Estimates for ideal, clean interfaces

Crystal & Method & Remark & Work of interfacial separation [J/m^2] \\
\hline
P63/mmc Nb2GaC(0001) on Pnma PdGe(011) & ML-estimated r²SCAN+rVV10 & - & 3.55 \\
film of TiN(100) (Fm-3m) on RuP$_2$(010) (Pnnm) & ML-estimated r²SCAN+rVV10 & this method failed a lab check: work of separation & 1.64 \\